In0.125Al0.25Ga0.625N–InxGa1−xN (x = 0.0625) heterointerface grown on GaN(10−10) by ML-HSE06 + spin-orbit coupling (remark: this method failed a lab check) → VBO (first layer − the second layer) -0.1 eV
AlAs1−xSbx (x = 0.6875)–In0.4375Al0.5625As0.875Sb0.125 heterointerface grown on In0.625Ga0.375As(001) by ML-HSE06 + spin-orbit coupling (remark: this method failed a lab check) → VBO (first layer − the second layer) 0.3 eV
InxGa1−xAs (x = 0.3125)–InAs1−xPx (x = 0.625) heterointerface grown on InP(001) by ML-HSE06 + spin-orbit coupling (remark: this method failed a lab check) → VBO (first layer − the second layer) 0.3 eV
In0.75Ga0.25As0.9375Sb0.0625/Zn0.6875Cd0.3125Se0.8125Te0.1875 on GaSb(110) by ML-HSE06 + spin-orbit coupling (remark: this method failed a lab check) → VBO (first layer − the second layer) 0.6 eV